- a-SiO2/RaO_x/a-HfO2: ML-r²SCAN (remark: a learned potential made the glass; this method failed a lab check; the HfO2 is largely crystalline) V_t shift -1.120 V
- Ti2B3Mo2WO12 (P-1): ML-r2SCAN+U formation enthalpy -2.50 eV/atom